{"formula": "Yb3Mg2Si3", "sg": "#63", "xc": "ML-r²SCAN", "enthalpy of formation [eV/atom]": -0.55}